Estimated by a model fitted to DFT

We ran ML-estimated HSE06 on a complex of Sb at a C site and interstitial Mn in 4H-SiC (remark: shallow levels aren't counted) and found that its E(+1/0) − E_VBM is 2.6 eV.
When Be occupying one Hf site with a single Fe interstitial as its nearest neighbour in HfZrO4 (space group Pc) (an ordered alloy) is calculated with estimated HSE06 (remark: shallow levels aren't counted), the ε(-3/-4) referenced to the valence band edge is 5.58 eV.